These calculated values have been blurred a little, so none is exact.

Checked the approximate HSE06 energy of segregation to the interface from within In<sub>0.25</sub>Ga<sub>0.75</sub>As for N replacing As at the interface between In<sub>0.25</sub>Ga<sub>0.75</sub>As and the GaAs(001) substrate (1.56×10¹⁴ atoms/cm²) and got 0.03 eV.
Estimated E<sub>b</sub> (neutral defects, isolated defects minus complex) for a Ga–Hf defect pair (Ga<sub>Al</sub>–Hf<sub>Al</sub>) in AlN (approximate HSE06): 0.18 eV.
Approximate r²SCAN+rVV10 with HSE06 band edges puts the barrier height for electrons going from WTeS to BiOCl for BiOCl on WTeS at -0.24 eV.
The approximate r²SCAN+rVV10 prediction for the ideal work of separation (unrelaxed) of the Ti(0001)/1L-GeS contact (remark: the sheet didn't stay whole) is 5.57 J/m^2.
Property: E<sub>b</sub> (neutral defects, isolated defects minus complex); system: a Sn–F defect pair (Sn<sub>Si</sub>–F<sub>i</sub>) in Si; approximate HSE06 value: -0.55 eV.
In the case of a Si–Zr defect pair (Si<sub>Ga</sub>–Zr<sub>Ga</sub>) in monoclinic Ga<sub>2</sub>O<sub>3</sub>, the E<sub>b</sub> (Fermi level at the host's own trapped hole's level, isolated defects minus complex) from approximate HSE06 is -0.48 eV.
Checked the approximate HSE06 E<sub>m</sub> in the (0 0 1) plane for Cu interstitial migration in wurtzite BeO (charge state +1) and got 0.1 eV.
With the approximate r²SCAN functional, the highest solute-jump saddle-point energy E<sub>sp</sub> for Sn migration by the vacancy mechanism in CaF2 (Fm-3m, fluorite-type, on Ca's site, paired with a vacancy of Ca, charge 0) works out to 1.77 eV.
For reference, the approximate r²SCAN E<sub>seg</sub> per defect for a Ru (10-11) GB with F and Si co-segregated to interstice 1 and the compressed substitutional site respectively is -1.2 eV.
